| formula | space group | method | atomic volume [Å³/atom] |
|---|---|---|---|
| MnAg2 | I4/mmm | ML-OFR2 | 16.5 |
| CaMo2Te6 | Pnma | ML-HSE06 | 29.0 |
| Pb2SnRhO6 | Fmmm | ML-r²SCAN | 13.5 |
| InAg4Pt7 | P-3m1 | ML-r2SCAN+rVV10 | 16.0 |
| LaCr3Ti4O12 | Im-3 | ML-r2SCAN+U | 10.7 |
| KCeUTe6 | Amm2 | ML-r2SCAN+rVV10 | 33.9 |
| Cu4Ni2Au9N3 | P-31m | ML-r2SCAN+rVV10 | 14.2 |
| ZrOTe | I4/m | ML-r2SCAN+rVV10 | 21.3 |